About these data: all values are estimated by a machine-learned model of the named method and are neither calculated nor measured. Some random noise has been added.

The table lists the ML-predicted HSE E$_b$ for neutral pair from neutral constituents (positive = bound) for the Pt$_{i}$–Va$_{As}$ pair in CuAu-type In$_{0.5}$Ga$_{0.5}$As (ordered alloy) as 2.6 eV.
Property: E_b for neutral defects (isolated defects minus complex); system: a defect pair of a Li substitutional on La and a Ga substitutional on Al (Li_La–Ga_Al) in rhombohedral lanthanum aluminate (No. 167); ML-predicted HSE value: 0.2 eV.
Modelling the complex formed by an interstitial Cr atom and an interstitial H atom in 2H-WSe<sub>2</sub> with ML-predicted HSE, one finds that the binding energy (positive if they attract) (between neutral defects) is 0.69 eV.
In the ML-predicted HSE description of Bi on Ga's site next to P on As's site in zinc-blende GaAs (F-43m), the Eb (neutral pair from neutral constituents, energy cost of separating the pair) is 0.4 eV.
Entry for Li on Si's site next to Zr on Si's site in 4H-SiC (P63mc): ML-predicted HSE pairing energy (neutral pair from neutral constituents, positive = bound) = about 0.0 eV.
The ML-predicted HSE result for the binding energy of the complex (energy cost of separating the pair) for neutral defects of the V_O-Cr_i complex in monoclinic indium gallium zinc oxide (P2/m, #10, alloy with ordered site occupancy) is 0.5 eV.
Based on ML-predicted HSE, the binding energy E_b (positive = bound) for neutral defects for a pair made of interstitial Zr and interstitial Pt in 2H-MoS2 (P6_3/mmc, #194) is estimated at 0.6 eV.
